Predictions of a model fitted to DFT for possibly hypothetical materials (not calculations)

With ML-r2SCAN+rVV10, we obtain for orthorhombic Tl₂TeSe₃ [Pnma] a C11 of 38 GPa.
Calculations on orthorhombic Ca₄Co₂C₅ [Pmm2] with ML-r²SCAN yield a C11 of 150 GPa.
Calculations on cubic Nb₂Zn₄CuAg₂Au₁₀ [F4̄3m] with ML-r²SCAN yield a C11 of 177 GPa.
Calculations on tetragonal RhAu₂Cu [I4/mmm] with ML-r²SCAN yield a C11 of 217 GPa.
With ML-r²SCAN, we obtain for monoclinic Al₄C₂SeS [P2₁] a C11 of 207 GPa.
With ML-r2SCAN+rVV10, we obtain for Y6GeAs2Se3 [C2/m] a C11 of 162 GPa.
With ML-r²SCAN, we obtain for Sc2CdNi3Au2O2 [P-4] a C11 of 219 GPa.
Calculations on Pt3Sb [Pmmn] with ML-r²SCAN yield a C11 of 263 GPa.
Calculations on Ba8Ag3Au [R-3m] with ML-r2SCAN+rVV10 yield a C11 of 20 GPa.
Calculations on hexagonal HfTaNi₆ [P6̄m2] with ML-r²SCAN yield a C11 of 376 GPa.
With ML-r²SCAN, we obtain for rhombohedral Sc₃CO₂ [R3̄m] a C11 of 366 GPa.
With ML-r²SCAN, we obtain for orthorhombic Ba₅Sc₃AlSi₃Ge₃ [Pmm2] a C11 of 81 GPa.
Calculations on Ta6Al12Cr4Fe [P-1] with ML-r²SCAN yield a C11 of 258 GPa.
Calculations on hexagonal Mg₃BN₃ with ML-r²SCAN yield a C11 of 180 GPa.
Calculations on orthorhombic CaLaPt₂Ge₄ [Amm2] with ML-r²SCAN yield a C11 of 145 GPa.
Calculations on monoclinic Sr₃Ir₂Ge₃ [C2/m] with ML-r²SCAN yield a C11 of 94 GPa.